Crystal, Space group, Method, Result
triclinic Ba4B3Pt16Rh, P1, ML-DFT-r2SCAN, energy of formation -0.6 eV per atom
Zn4GaP, Cmc21, ML-DFT-HSE06, predicted band gap 0.0 eV